Neural-network predictions for materials that may not exist:

At the ML-r²SCAN+rVV10 level, amorphous Hf92Ni8 oxide (remark: a learned potential made the glass) shows a formation energy relative to the pure elements of -3.63 eV per atom.
At the ML-r²SCAN+rVV10 level, amorphous Zr10.5P10.2Ta9.3O69.9 (remark: a learned potential made the glass) shows a formation energy relative to the pure elements of -3.05 eV per atom.
At the ML-r²SCAN+rVV10 level, amorphous Ge31Te35Se34 (remark: a learned potential made the glass) shows a formation energy relative to the pure elements of -0.06 eV per atom.
According to ML-r²SCAN+rVV10, amorphous Ti26.6B6.9Ge1O65.5 (remark: a learned potential made the glass) has a formation energy relative to the pure elements of -3.08 eV per atom.
At the ML-r²SCAN+rVV10 level, amorphous Hf86Y14 oxide (remark: a learned potential made the glass) shows a formation energy relative to the pure elements of -3.76 eV per atom.
According to ML-r²SCAN+rVV10, amorphous Pb61Sr18Zr11La10 oxide (remark: a learned potential made the glass) has a formation energy relative to the pure elements of -2.14 eV per atom.
According to ML-r²SCAN+rVV10, amorphous Te24Ti8.3Si1O66.7 (remark: a learned potential made the glass) has a formation energy relative to the pure elements of -1.68 eV per atom.
According to ML-r²SCAN+rVV10, amorphous Al21.4Hf9.2Y7.6O61.8 (remark: a learned potential made the glass) has a formation energy relative to the pure elements of -3.49 eV per atom.
According to ML-r²SCAN+rVV10, amorphous Si18.6Na14.8Al8.9O57.8 (remark: a learned potential made the glass) has a formation energy relative to the pure elements of -2.87 eV per atom.
At the ML-r²SCAN+rVV10 level, amorphous Al26Zr4.8Y4.4Ba4.8O60 (remark: a learned potential made the glass) shows a formation energy relative to the pure elements of -3.37 eV per atom.
At the ML-r²SCAN+rVV10 level, amorphous Bi38.4Zn2O59.6 (remark: a learned potential made the glass) shows a formation energy relative to the pure elements of -1.28 eV per atom.
At the ML-r²SCAN+rVV10 level, amorphous Ti19Ge10.6Ca5.6O64.8 (remark: a learned potential made the glass) shows a formation energy relative to the pure elements of -2.83 eV per atom.
At the ML-r²SCAN+rVV10 level, amorphous Si27.5Sr3.9Al3.9O64.7 (remark: a learned potential made the glass) shows a formation energy relative to the pure elements of -3.05 eV per atom.
According to ML-r2SCAN, amorphous Ti67Al25Hf8 (remark: a learned potential made the glass) has a formation energy relative to the pure elements of -0.10 eV per atom.
At the ML-r²SCAN+rVV10 level, amorphous Al52In48 oxide (remark: a learned potential made the glass) shows a formation energy relative to the pure elements of -2.51 eV per atom.
At the ML-r²SCAN+rVV10 level, amorphous hafnium-germanium-sulfur (29 at.% Hf, 53 at.% Ge and 18 at.% S) (remark: a learned potential made the glass) shows a formation energy relative to the pure elements of -0.53 eV per atom.